Estimates for ideal, clean interfaces

film of Fm-3m NaBr(110) on F-43m CuI(110)
functional: ML-predicted r²SCAN+rVV10
work of separation: 0.51 J/m2

film of P-6m2 MoP(0001) on P63/mmc Ti2GaC(0001)
functional: ML-predicted r²SCAN+rVV10
work of separation: 4.94 J/m2

film of Pnma Sr2Si(100) on Pmc21 AlInN2(010) [wurtzite (10-10)]
functional: ML-predicted r²SCAN+rVV10
work of separation: 1.75 J/m2

P42/nmc Nb4O5(100) on Fm-3m Ni(100)
functional: ML-predicted r²SCAN+rVV10
work of separation: 3.78 J/m2

film of Pmmn Ag3Sn(001) on Fm-3m Rh(110)
functional: ML-predicted r²SCAN+rVV10
work of separation: 3.22 J/m2

film of P4/mmm CuAu(001) on I-42d ZnSnP2(100)
functional: ML-predicted r²SCAN+rVV10
remark: this method failed a lab check: work of separation
work of separation: 2.12 J/m2

film of Pbam Ru5Si3(100) on Im-3m Fe(110)
functional: ML-predicted r²SCAN+rVV10
work of separation: 4.44 J/m2

film of Pnnm CuSe2(010) on Pnma PtGe(011)
functional: ML-predicted r²SCAN+rVV10
work of separation: 0.72 J/m2

film of R-3m Bi4Se3(0001) on C2/c GdNbO4(010)
functional: ML-predicted r²SCAN+rVV10
remark: this method failed a lab check: work of separation
work of separation: 0.3 J/m2

film of I4/mmm Y2BiO2(001) on P63/mmc Nb2AlC(0001)
functional: ML-predicted r²SCAN+rVV10
work of separation: 3.2 J/m2

film of I4/mcm Ta5Ge3(110) on I4/mmm TiGa3(101)
functional: ML-predicted r²SCAN+rVV10
work of separation: 3.98 J/m2

Pnma PtSi(011) on R-3m PdCoO2(01-15)
functional: ML-predicted r²SCAN+rVV10
work of separation: 3.04 J/m2

film of R-3m PdCoO2(0001) on R-3c CaCO3(10-11)
functional: ML-predicted r²SCAN+rVV10
remark: this method failed a lab check: work of separation
work of separation: 1.1 J/m2

P63/mmc BN(0001) on R-3c AlF3(0001)
functional: ML-predicted r²SCAN+rVV10
work of separation: 0.22 J/m2

film of P4/mbm V3B2(110) on P-3m1 CaCd2As2(10-11)
functional: ML-predicted r²SCAN+rVV10
remark: this method failed a lab check: work of separation
work of separation: 2.42 J/m2

film of Fm-3m DyH2(111) on P-3m1 Ge2As2Te5(0001)
functional: ML-predicted r²SCAN+rVV10
remark: this method failed a lab check: work of separation
work of separation: 1.04 J/m2

film of P42/mnm IrO2(110) on Fm-3m NdTe(100)
functional: ML-predicted r²SCAN+rVV10
work of separation: 3.01 J/m2

film of P4/nmm PrSF(001) on I-4 ZnAl2Se4(100)
functional: ML-predicted r²SCAN+rVV10
work of separation: 0.32 J/m2

film of C2/c LuNbO4(110) on Imm2 SrSi6N8(110)
functional: ML-predicted r²SCAN+rVV10
work of separation: 3.64 J/m2

P63/mmc La(0001) on P-3m1 BaMg2P2(0001)
functional: ML-predicted r²SCAN+rVV10
remark: this method failed a lab check: work of separation
work of separation: 1.41 J/m2

film of Pna21 MgGeN2(010) on Cmcm Gd3NbO7(010)
functional: ML-predicted r²SCAN+rVV10
work of separation: 1.26 J/m2

film of Fm-3m NbN(100) on I4/mcm W5Si3(100)
functional: ML-predicted r²SCAN+rVV10
work of separation: 2.03 J/m2

Fm-3m SnTe(110) on I-42d ZnSnSb2(110)
functional: ML-predicted r²SCAN+rVV10
work of separation: 0.72 J/m2

film of P6422 TaSi2(10-11) on P-3m1 MgBe2N2(0001)
functional: ML-predicted r²SCAN+rVV10
remark: this method failed a lab check: work of separation
work of separation: 1.06 J/m2